Estimates, from a fitted model

For each compound: ML-estimated Young's modulus [GPa]; ML-estimated enthalpy of formation ΔH_f [eV/atom]
Hf2Yb2O7 = 253, -3.8
Tl6OsO11 = 56, -0.9
P2SnSi = 85, -0.19
Fe2V = 237, -0.12
Tm6Yb23 = 28.5, -0.05
TiGe1.8Al0.2 = 200, -0.51
Sc0.6Yb1.4Si2O7 = 196, -3.5
Ta0.3102Pt0.0198Fe0.22Al0.45 = 268, -0.39
NdNb6V7PIr = 167, -0.28
CCr2 = 334, -0.16
InCa3P3 (Pnma) = 81, -1.1
SrTi3N2 (P63/mmc) = 206, -1.3
Ti2Zr = 95, -0.04
Cr0.91Fe0.09 = 284, 0.08
Zr3Ge = 156, -0.62
SmGdCo = 46.0, -0.16
Ag5In = 74, -0.04
TiNb0.92Zr0.08TaN3 = 468, -1.5
YbGe2 = 95, -0.61
Li6Al2CuMoF18 = 88, -3.2
Sr4TeI4O17 = 62, -1.6
H10B3IO = 14.3, -0.32
Al2Fe = 213, -0.30
Hf3Ge3Os2 = 230, -0.70
Si3NiSbH6 (C2/c) = 36.9, 0.01
Ta0.08V0.92C = 461, -0.56
Ce0.85Tb0.15B6.2 = 272, -0.53
VAs0.686P0.294 = 234, -0.64
Ti3S4 = 133, -1.6
Cr4Al8La = 167, -0.26
Ir2ScZnSb2 = 135, -0.64
TiN0.882C0.098 = 467, -1.7